Estimates, from a fitted model

Columns: ML-estimated band gap [eV]; ML-estimated thermal conductivity λ [W/(m K)]; ML-estimated Debye temperature [K]; ML-estimated atomic volume [Å³]; ML-estimated static dielectric constant ε_s
Ba1 Ga2 Se6 Si1 = 2.82 0.65 220 26.1 12.5
Ba1 S5 Tm2 Zn1 = 2.71 1.2 280 22.5 15.3
Sn₂SbS₁.₇₂Te₀.₂₈I₃ = 1.46 0.47 140 33.6 33.5
Pr₀.₀₆Ce₁.₉₄TeO₂ = 2.10 2.6 270 21.6 18.5
Ba4 In2 O5 Te2 = 1.99 1.3 230 22.9 16.0
Al₀.₆₂In₀.₃₈P = 2.34 17 400 22.2 10.7
As4 Ca1 Hg1 Si2 = 1.25 1.7 240 23.0 20.9
Ag2 Ge1 Se4 Zn1 = 1.61 0.59 200 24.4 10.2
Cl12 Hg9 S6 Yb2 = 2.59 0.49 140 25.9 12.1
Bi1 Cu1 I4 = 1.58 0.44 110 36.7 11.9
Hf₀.₈₉Ti₀.₁₁O₃ = 3.86 3.7 400 12.41 16.1
cubic Cs₂Ti₀.₂Pd₀.₈Br₆ (Fm3̄m, cubic) = 1.41 0.48 110 33.8 7.0
Cd2 Mo1 O9 Te1 Zn2 = 3.52 1.1 290 13.98 12.9
DyCl₀.₀₈Br₀.₉₂O = 5.33 2.7 240 19.72 12.6
Ga0.58In0.42Se = 1.31 1.4 200 25.4 18.2
Al6 F21 K2 Rb1 = 11.45 3.2 490 12.59 5.8